Neural-network predictions for real and hypothetical materials (not simulated directly).

Calculations on glassy Ga–As–Te–S (6 at.% Ga, 8 at.% As, 79 at.% Te and 7 at.% S) with an ML model of a learned potential yield a ρ of 5.5 g/cm³.

With an ML model of a learned potential, we obtain for glassy Si-Ti-O-N (cation ratio Si:Ti = 88:12, N/(N+O) = 0.35) a ρ of 2.7 g/cm³.

With an ML model of a learned potential, we obtain for glassy Sb–Te–S (33 at.% Sb, 56 at.% Te and 11 at.% S) a ρ of 5.8 g/cm³.

With an ML model of a learned potential, we obtain for amorphous Si53Ti47 oxide a ρ of 2.9 g/cm³.